Estimates, from a fitted model

# ML-estimated band gap [eV]; ML-estimated elastic modulus [gigapascals]
NbAg3S3Se (space group R3m), 2.24, 33.1
Cs2Hg3Ge2Se8, 2.07, 26.5
lead barium selenide Pb0.7Ba0.3Se, 1.17, 58
scandium gallium antimonide Sc0.15Ga0.85Sb, 0.68, 74
K2SnI5Cl, 1.60, 13.0
Rb2Bi2S5Hg, 1.71, 36.3
magnesium indium silver selenide Mg2InAgSe4, 2.09, 41.7
MnO1.98S0.02, 0.98, 231
Sc2Se2S0.5O0.5, 1.45, 94
K2AgIBr2, 3.42, 20.8
Al4Co3V6O24, 2.11, 149
CaCl1.8Br0.2 (space group P4_2/mnm, no. 136), 7.29, 32.0
molybdenum tungsten sulfide Mo0.8W0.2S2, 1.97, 99
Na2Mo2O7, 3.50, 59
bismuth tungsten oxide Bi6WO12, 2.82, 85
aluminum indium arsenide Al0.51In0.49As, 1.58, 87
As1.75Ga0.25CuS3.5, 1.59, 39.9
SeCl6Br2 (space group P4/mnc), 2.29, 12.5
Sb0.8Bi0.2SeCl, 1.74, 30.0
K4Al4In1.14Sn17.86 intermetallic, 0.47, 41.1
Na4(ZrSe5)3, 1.71, 36.7
Rb4Ag9(SbTe3)4, 1.01, 21.4
Fe(NOSe)2, 2.20, 34.8
lead strontium telluride Pb0.9Sr0.1Te, 0.44, 59
Li1.9Rb0.1In2SiSe6, 2.61, 39.7
cerium beryllium phosphide CeBe3P3, 0.44, 150
EuAg1.4Li0.6SnSe4, 1.73, 42.2
Be0.51Ag2Zn0.49GeO4, 2.40, 70
AsLi3Nb2Te11, 0.63, 33.5
europium cobalt oxide Eu2CoO3, 1.16, 137
rubidium niobium chromium oxide RbNb2CrO10, 2.16, 54
barium calcium antimonide BaCa2Sb2, 1.74, 46.4